Hf2TaO5N [P213, cubic]; ML-HSE06 with spin-orbit coupling where it matters, over all directions; effective mass of electrons 2.9 m₀
Sb(0001) in contact with Si-terminated caesium chloride-type RuSi(111); ML-r2SCAN+rVV10 (remark: this method failed a lab check); work of separation (WoS) 1.15 J/m²
Ni2MoO5 [Cc, monoclinic]; ML-r2SCAN+U; effective mass of electrons 4.5 m₀
a-Si0.52Mg0.48O1.14N0.25; ML-r2SCAN with HSE06's shift (remark: a learned potential made the glass; this method failed a lab check); estimated optical band gap (Tauc) 5.30 eV
SrPd4O5 [C2/m, monoclinic], Li_Pd; ML-r2SCAN with HSE06 band edges (remark: further charges may be stable); ε(0/-) − Ev 0.16 eV
Ba3SrAu4S [Imm2]; ML-r2SCAN; free-carrier plasma frequency 2.59 eV
a-Ge34Si16S50 (at.%); ML-r2SCAN+rVV10 (remark: a learned potential made the glass); Young's modulus 26.8 GPa
a-Si0.68Al0.25Ti0.07O1.04N0.56; an ML model of a learned potential; density ρ 2.73 g/cc